{"formula": "AuIn2 on InAlAs2(001)", "xc": "ML-r²SCAN", "interface energy per unit area [J m-2]": 0.7}
{"formula": "RbAg4In8", "sg": "I4/mmm", "xc": "ML-r2SCAN, quasi-harmonic to first order", "r2SCAN-calculated average linear thermal expansivity at T = 300 K [10⁻⁶/K]": 24}
{"formula": "PuTcF7", "sg": "P2_1", "xc": "ML-r2SCAN+U and HSE06", "εs": 7}
{"formula": "(0001)-oriented BaCu2Se2 surface", "sg": "P-3m1", "xc": "ML-RPBE", "E_ads(S) from RPBE [eV]": 0.9}
{"formula": "Ti6AlSb2", "sg": "P-62m", "xc": "ML-r²SCAN", "plasma frequency ωp [eV]": 1.6}
{"formula": "SiGe(110) [F-43m] on a TiO2(112) [I4_1/amd] substrate", "xc": "ML-r2SCAN+rVV10 with HSE06 band edges", "VBM of SiGe relative to TiO2 [eV]": 3.2}
{"formula": "yttrium monophosphide (YP)", "sg": "Fm-3m", "xc": "ML-r²SCAN", "formation energy per atom [eV/atom]": -1.9}
{"formula": "LiAsF6·H2S", "sg": "Imma", "xc": "ML-r²SCAN", "average electron effective mass [m_e]": 1.9}
{"formula": "(111)-oriented Y4NbGe3 surface", "sg": "I4/mcm", "xc": "ML-r²SCAN", "vacuum work function [eV]": 3.3}
{"formula": "ZrSi2/GaN(0001) interface", "xc": "ML-r2SCAN with HSE06 band edges", "remark": "this method failed a lab check", "Schottky barrier Φn [eV]": 0.5}
{"formula": "Mg4TiPd5", "sg": "Cmmm", "case": "(131) surface", "xc": "ML-r²SCAN", "vacuum work function [eV]": 4.1}
{"formula": "(10-14)-oriented InRh(BO3)2 surface", "sg": "R-3", "xc": "ML-r²SCAN", "surface formation energy [J m-2]": 1.2}
{"formula": "Gd3FeO6", "sg": "R-3", "xc": "ML-r²SCAN", "high-frequency dielectric constant ε∞": 4.5}
{"formula": "melt-quenched amorphous ZrHfSiAlON (20 at.% Zr, 8.3 at.% Hf, 5.7 at.% Si, 3.8 at.% Al, 39.2 at.% O and 23 at.% N)", "xc": "ML-r²SCAN", "remark": "a learned potential made the glass", "εs": 22}
{"formula": "magnesium carbonate (MgCO3)", "sg": "Pbcm", "case": "neutral O vacancy defect (Vac_{O}), oxygen chemical potential at its upper limit", "xc": "ML-r²SCAN", "E_f [eV]": 5.0}
{"formula": "MgWO4(010)/Co(0001) interface", "xc": "ML-r2SCAN+rVV10", "remark": "this method failed a lab check", "interface separation energy [J m-2]": 0.8}
{"formula": "CaBi2O4", "sg": "C2/m", "case": "native O interstitial (O_{i}), under the most favorable growth conditions for the defect", "xc": "ML-r2SCAN+rVV10 with HSE06 band edges", "remark": "further charges may be stable", "defect formation energy with EF halfway between the VBM and CBM [eV]": 1.3}
{"formula": "AlTlTe2P4S10", "sg": "P1", "xc": "ML-r2SCAN+rVV10, without spin-orbit coupling, averaged at 300 K, over all directions", "avg. mh* [m_e]": 1.9}
{"formula": "A15 tungsten", "case": "dilute-limit Si incorporation", "xc": "ML-r²SCAN", "enthalpy of dissolution of the solute from its elemental form [eV]": 0.2}
{"formula": "Y2Co3", "sg": "Cmce", "xc": "ML-r²SCAN", "B0 [GPa]": 90}
{"formula": "(001)-oriented Mn3O7 surface", "sg": "C2", "xc": "an ML model of the study of adsorption in HSE06 (starting from r2SCAN's structures)", "S adsorption energy (HSE06) [eV]": 0.5}
{"formula": "Ba3RaEu2Si3S12", "sg": "C2/m", "xc": "ML-r2SCAN+rVV10", "B0 [GPa]": 43}
{"formula": "RbZnBP2O8", "sg": "P-1", "xc": "ML-r²SCAN", "formation energy per atom [eV/atom]": -2.4}
{"formula": "TiSi(110) [Pnma]/AgYTe2(100) [P-42_1m] stack", "xc": "ML-r2SCAN+rVV10", "remark": "this method failed a lab check", "work of separation per unit area [J m-2]": 1.1}